Within ML-HSE06 + spin-orbit coupling, the interface of Al₀.₄₃₇₅Ga₀.₅₆₂₅As with ZnSe, pseudomorphic on GaAs(001) (remark: this method failed a lab check) is found to have a barrier height for holes going from Al₀.₄₃₇₅Ga₀.₅₆₂₅As to ZnSe of 0.72 eV.
Within ML-r2SCAN+rVV10, monolayer antimonene on Au(110) is found to have an energy per unit area to separate the interface into unrelaxed slabs of 1.13 J/m2.
antimony in gold at 850 K was studied in ML-r2SCAN, where its GB segregation free energy equals -0.33 eV.
MoRh3 on GaP(110) was studied in ML-r2SCAN with HSE06 band edges (remark: this method failed a lab check), where its Schottky barrier to the conduction band equals 1.22 eV.
ScPt in contact with SiGe(110) was studied in ML-r2SCAN with HSE06 band edges (remark: this method failed a lab check), where its Schottky barrier to the conduction band equals 0.57 eV.
Within ML-r2SCAN, orthorhombic In₄Y₃ in Immm, no. 71 is found to have a bulk modulus of 61 GPa.
YFeO3 in Pm-3m was studied in ML-r2SCANh, where its low-frequency dielectric constant equals 83.
Within ML-PBEsol, Ta2B3W3C6 in P-62m is found to have a room-temperature resistivity of 17.2 micro-ohm cm.
Within an ML model of a dielectric-dependent hybrid + spin-orbit coupling, the interface of K₀.₅Ag₀.₅NbO₃ with CaTiO₃, pseudomorphic on SrGeO₃(001) (remark: this method failed a lab check) is found to have a barrier height for electrons going from K₀.₅Ag₀.₅NbO₃ to CaTiO₃ of 0.86 eV.
triclinic AuO₈RuS₂ in P-1, no. 2 was studied in ML-r2SCAN, where its electron band mass equals 15.9 m0.
monoclinic CaCl₅F₂Li₂P in C2/c, no. 15 was studied in ML-r2SCAN, where its electron band mass equals 2.27 m0.
tetragonal ErTaO₄ (erbium tantalate) in I4₁md, no. 109 was studied in ML-HSE06, where its ion-clamped dielectric constant equals 4.15.
amorphous Se₇₉Si₁₁Sb₁₀ was studied in ML-r2SCAN+D3 (remark: a learned potential made the glass), where its formation energy equals -0.13 eV atom⁻¹.
Within ML-r2SCAN, BaMo on an amorphous HfO₂ substrate, interfacial oxygen 2 nm⁻² (remark: a learned potential made the glass; this method failed a lab check) is found to have a Φm,eff of 3.28 eV.
Within ML-HSE06, tetragonal Br₂O₂PdSr₂ in I4/mmm, no. 139 is found to have a mh of 1.15 m0.
amorphous Te₅₃Sn₂₆S₁₆As₅ was studied in ML-r2SCAN+rVV10 (remark: a learned potential made the glass), where its elastic modulus (E) equals 22.8 GPa.